Output of a DFT surrogate for real and hypothetical materials.

When TiNiSr2O5 (P4/mmm) is calculated with ML-r2SCAN+rVV10, the formation energy is -2.89 eV per atom.
We ran ML-HSE06 hybrid DFT on HfGa4S8(100) (P2) (from the bulk band edges) and found that its ionisation energy is 6.74 eV.
When Ti15La3Ba5S20(40-1) (C2/m) is calculated with ML-r2SCAN meta-GGA, the E_vac − EF is 2.85 eV.
When AlGeCl5 (Cc) is calculated with ML-r2SCAN+rVV10, the predicted energy gap is 4.30 eV.